Surrogate-model predictions:

ML-DFT (r2SCAN) run on yttrium iridium germanide Y2Ir3Ge5 in #72, Ir and Ge on each other's sites, charge: 0 finished: energy to exchange two nearby atoms = 1.5 eV
ML-r2SCAN with HSE06's shift run on SiAlCaOxNy glass (Si:Al:Ca = 52:33:15, O:N = 58:42) (remark: a learned potential made the glass; this method failed a lab check) finished: predicted Tauc gap = 5.1 eV
ML-r2SCAN+rVV10 run on In0.7Mg0.25Zn0.05O1.35 glass (remark: a learned potential made the glass) finished: Young's modulus = 112 GPa
ML-r2SCAN+rVV10 run on BaTlReAgSeF7 in #1 finished: formation energy = -2.4 eV/atom